Task: estimate the ML-r2SCAN with HSE06 band edges result for interstitial Li in Li2TaO3 (space group C2/m) (remark: further charges may be stable).
Answer: (+1/0) charge transition level above the VBM 1.9 eV

Q: What does ML-HSE give for C incorporated on the N sublattice (C_N) in Ga1 N1 O1 Sr1 (space group Pca2_1) (remark: further charges may be stable)?
A: The (+1/0) charge transition level above the VBM is 0.7 eV.

Task: estimate the ML-HSE result for S incorporated on the P sublattice (S_P) in As1 Ga4 P3 (space group P-43m) (remark: further charges may be stable).
Answer: (+1/0) charge transition level above the VBM 2.0 eV

Task: estimate the ML-HSE result for Bi incorporated on the Pb sublattice (Bi_Pb) in palmierite (K2Pb(SO4)2) (remark: further charges may be stable).
Answer: (+1/0) charge transition level above the VBM 4.2 eV

Task: estimate the ML-DD-RSH-CAM result for interstitial Te in Zn4TeS3 (space group I-42m) (remark: further charges may be stable).
Answer: (+1/0) charge transition level above the VBM 1.0 eV

Task: estimate the ML-r2SCAN with HSE06 band edges result for Si incorporated on the Al sublattice (Si_Al) in Al1 C1 O1 Y1 (space group P6_3mc) (remark: further charges may be stable).
Answer: (+1/0) charge transition level above the VBM 2.3 eV

Q: What does ML-HSE give for F incorporated on the O sublattice (F_O) in Hf1 O2 (space group P2_1/c) (remark: further charges may be stable)?
A: The (+1/0) charge transition level above the VBM is 5.4 eV.

Q: What does ML-r2SCAN+rVV10 with HSE06 band edges give for Se on Cd's site in Mg9Zn3Cd4Se16 (space group R-3m) (remark: further charges may be stable)?
A: The (+1/0) charge transition level above the VBM is 0.5 eV.

Q: What does ML-r2SCAN+rVV10 with HSE06 band edges give for Ni incorporated on the Ge sublattice (Ni_Ge) in Ge1 Se2 Sr4 (space group I-42d) (remark: further charges may be stable)?
A: The (+1/0) charge transition level above the VBM is 0.3 eV.

Task: estimate the ML-HSE result for a Cu interstitial defect (Cu_i) in Au2 O3 (space group Fdd2) (remark: further charges may be stable).
Answer: (+1/0) charge transition level above the VBM 2.2 eV

Task: estimate the ML-r2SCAN with HSE06 band edges result for a Sn vacancy defect (Vac_Sn) in Pt3 Se8 Sn2 (space group Pbam) (remark: further charges may be stable).
Answer: (+1/0) charge transition level above the VBM 0.2 eV

Task: estimate the ML-r2SCAN with HSE06 band edges result for Sb incorporated on the Zr sublattice (Sb_Zr) in Mg1 N2 Zr1 (space group I-42d) (remark: further charges may be stable).
Answer: (+1/0) charge transition level above the VBM 2.8 eV